Estimated by a model fitted to DFT

CsCl-type HoMg(100) deposited on tetragonal Zr<sub>3</sub>Si(100) by ML-estimated r2SCAN+rVV10 → work of separation 2.72 J/m²
TaN(10-11) (P-6m2) deposited on delafossite PtCoO<sub>2</sub>(0001) by ML-estimated r2SCAN+rVV10 → work of separation 6.67 J/m²
F-43m CdSe(111)A on P63/mmc Na3P(10-10) by ML-estimated r2SCAN+rVV10 → work of separation 0.76 J/m²
cubic LaNi<sub>2</sub>(100) deposited on cubic FeS<sub>2</sub>(100) by ML-estimated r2SCAN+rVV10 (remark: this method failed a lab check: work of separation) → work of separation 2.48 J/m²
HfGeO<sub>4</sub>(001) (scheelite type)–Pd(001) interface by ML-estimated r2SCAN+rVV10 (remark: this method failed a lab check: a work of adhesion's change between two substrates) → work of separation 0.99 J/m²
P213 CoSi(110) on P42/nmc ZrO2(100) by ML-estimated r2SCAN+rVV10 (remark: this method failed a lab check: work of separation) → work of separation 1.36 J/m²
KTaO<sub>3</sub>(110) (cubic perovskite type)–Pt(001) interface by ML-estimated r2SCAN+rVV10 (remark: this method failed a lab check: a work of adhesion's change between two substrates) → work of separation 1.07 J/m²
Pm-3m RuAl(111) on F-43m AlAs(111)A by ML-estimated r2SCAN+rVV10 (remark: this method failed a lab check: work of separation) → work of separation 4.17 J/m²